Substitutional niobium on the molybdenum site in MoCu₂O₄ [Fddd] was studied in ML-DFT-HSE06 (remark: further charges may be stable), where its (0/-1) thermodynamic transition level above the valence band edge equals 0.60 eV.
Within an ML model of a dielectric-dependent hybrid + SOC, the PbTiO₃/AgNbO₃ heterojunction (substrate: PbTi₀.₅Ge₀.₅O₃(001)) (remark: this method failed a lab check) is found to have a hole barrier from PbTiO₃ into AgNbO₃ of 0.25 eV.
Within ML-DFT-r2SCAN, the (010) surface plane of Au₃MgGe [P1̄] is found to have a ΔE_ads(CO) at the r²SCAN level of -0.42 eV.
Within ML-DFT-r2SCAN, amorphous Fe38Hf34Ni28 oxynitride with 39% N (remark: a learned potential made the glass) is found to have a static dielectric constant of 19.5.